Estimates for ideal, clean interfaces

P6/mmm CoSn(20-21) on P6/mmm ScB2(0001) by ML-estimated r2SCAN+rVV10 => interface separation energy 3.55 J/m2
monoclinic ZrSe3(001) on tetragonal Ga2AsP(112) [zincblende (110)] by ML-estimated r2SCAN+rVV10 => interface separation energy 0.36 J/m2
cubic MgAg(110) on cubic Co2MnGe(110) by ML-estimated r2SCAN+rVV10 => interface separation energy 2.63 J/m2
Al3Sc(111) on ZrSiO4(100) (zircon type) by ML-estimated r2SCAN+rVV10 (remark: this method failed a lab check: a work of adhesion's change between two substrates) => work of interfacial separation per unit area 1.09 J/m2
P63/mcm Sc5Si3(10-10) on Fm-3m PbSe(111) by ML-estimated r2SCAN+rVV10 (remark: this method failed a lab check: work of separation) => interface separation energy 2.17 J/m2
orthorhombic Sn2S3(001) on orthorhombic Ag3PS4(100) by ML-estimated r2SCAN+rVV10 => interface separation energy 0.27 J/m2
cubic MgAg(110) on cubic SrPd2(111) by ML-estimated r2SCAN+rVV10 => interface separation energy 1.85 J/m2
cubic NbN(100) on cubic Co2MnSn(100) by ML-estimated r2SCAN+rVV10 => interface separation energy 3.3 J/m2
cubic Pt(110) on rhombohedral MoS2(0001) by ML-estimated r2SCAN+rVV10 (remark: this method failed a lab check: work of separation) => interface separation energy 1.75 J/m2
orthorhombic CaAg(111) on cubic Na2S(111) by ML-estimated r2SCAN+rVV10 (remark: this method failed a lab check: work of separation) => interface separation energy 0.54 J/m2
cubic Ca(110) on cubic MgAl2O4(110) by ML-estimated r2SCAN+rVV10 (remark: this method failed a lab check: work of separation) => interface separation energy 1.63 J/m2
hexagonal Hf(10-11) on orthorhombic KAs(010) by ML-estimated r2SCAN+rVV10 (remark: this method failed a lab check: work of separation) => interface separation energy 1.56 J/m2
hexagonal Nb2AlC(0001) on tetragonal BaSrTi2O6(100) [perovskite (110)] by ML-estimated r2SCAN+rVV10 (remark: this method failed a lab check: work of separation) => interface separation energy 2.28 J/m2
tetragonal TaRu(110) on cubic ZnTe(100) by ML-estimated r2SCAN+rVV10 (remark: this method failed a lab check: work of separation) => interface separation energy 1.67 J/m2
cubic TbAs(100) on hexagonal YCo5(10-10) by ML-estimated r2SCAN+rVV10 => interface separation energy 2.5 J/m2
cubic Ti3InN(110) on cubic TiCoSb(110) by ML-estimated r2SCAN+rVV10 (remark: this method failed a lab check: work of separation) => interface separation energy 3.7 J/m2
cubic HfO2(110) on cubic LiZnN(110) by ML-estimated r2SCAN+rVV10 => interface separation energy 3.07 J/m2
cubic YPt2(111) on cubic Rh(100) by ML-estimated r2SCAN+rVV10 => interface separation energy 4.58 J/m2
Ga(010) on LaInO3(100) (orthorhombic perovskite type) by ML-estimated r2SCAN+rVV10 (remark: this method failed a lab check: a work of adhesion's change between two substrates) => work of interfacial separation per unit area 1.47 J/m2
tetragonal TaRu(111) on cubic TaC(100) by ML-estimated r2SCAN+rVV10 => interface separation energy 3.32 J/m2
cubic Li3Sb(110) on cubic Mg2Si(110) by ML-estimated r2SCAN+rVV10 => interface separation energy 1.67 J/m2
rhombohedral Ni3Se2(01-12) on cubic TiTc(100) by ML-estimated r2SCAN+rVV10 => interface separation energy 3.13 J/m2
hexagonal V2AlC(0001) on monoclinic ScTaO4(010) by ML-estimated r2SCAN+rVV10 (remark: this method failed a lab check: work of separation) => interface separation energy 2.04 J/m2
cubic LiGa(110) on hexagonal TaSi2(0001) by ML-estimated r2SCAN+rVV10 => interface separation energy 2.04 J/m2